At the ML-r2SCAN meta-GGA level, KPrS<sub>2</sub>O<sub>8</sub> in P-1 shows an optical dielectric constant of 2.69.
At the ML-HSE06 hybrid DFT level, K4Co3F12 in P-31m shows an optical dielectric constant of 2.30.
At the ML-r²SCANh level, ZnLi<sub>2</sub>SiSe<sub>4</sub> in I-4 shows an optical dielectric constant of 4.85.
At the ML-HSE06 hybrid DFT level, Ta<sub>4</sub>Ag<sub>2</sub>O<sub>11</sub> in R-3c shows an optical dielectric constant of 5.01.
At the ML-r²SCAN and r²SCAN+rVV10 level, ZrBr4 in P2/c shows an optical dielectric constant of 3.85.
At the ML-HSE06 hybrid DFT level, Hf<sub>2</sub>K<sub>2</sub>S<sub>5</sub> in C2/c shows an optical dielectric constant of 4.97.
At the ML-r²SCAN and PBEsol+U level, V<sub>8</sub>U<sub>7</sub>CeS<sub>24</sub> in Fmm2 shows an optical dielectric constant of 14.1.
At the ML-r²SCAN and r²SCAN+rVV10 level, Ba<sub>3</sub>B<sub>2</sub>P<sub>4</sub> in C2/c shows an optical dielectric constant of 6.93.